Estimated by a model fitted to DFT

- zincblende SiC, complex formed by N on the Si site and O on the C site (N_Si–O_C): ML-estimated HSE binding energy (positive if they attract) (N_Si(+1) + O_C(+2) → N_Si–O_C(+3)) -0.34 eV
- monoclinic HfO2 [P21/c], complex formed by Ta on the Hf site and an interstitial Na atom (Ta_Hf–Na_i): ML-predicted HSE binding energy (positive if they attract) (between neutral defects) 0.89 eV